Task: estimate the ML-DFT (r2SCAN) result for cubic BeCd2MoO6 (Fm-3m, no. 225).
Answer: vibrational free energy at 200 K 53.0 meV atom⁻¹

Q: What does ML-DFT (r2SCAN) give for monoclinic F12Rb6Si (P21/c, no. 14)?
A: The vibrational free energy at 200 K is 15.2 meV atom⁻¹.

Task: estimate the ML-DFT (r2SCAN) result for tetragonal Cd2CoS4Sn (I-42m, no. 121).
Answer: vibrational free energy at 200 K 7.7 meV atom⁻¹

Q: What does ML-DFT (r2SCAN) give for orthorhombic AsF6Tl (Ima2, no. 46)?
A: The vibrational free energy at 200 K is 29.5 meV atom⁻¹.